{"compound": "Y2S3", "space_group": "R-3c", "method": "ML-r²SCAN", "remark": "without LO-TO splitting", "highest phonon wavenumber at q = 0 (without LO–TO splitting) [cm-1]": 330}
{"compound": "monoclinic BS2Se3Y6", "space_group": "Cm, no. 8", "method": "ML-r²SCAN", "remark": "without LO-TO splitting", "highest phonon wavenumber at q = 0 (without LO–TO splitting) [cm-1]": 396}